Properties predicted by machine learning:

ML-DD-RSH-CAM gives an oxygen monovacancy in LuOCl (space group Pmmn, no. 59) (remark: further charges may be stable) a (+1/0) donor level above the valence band of 5.02 eV.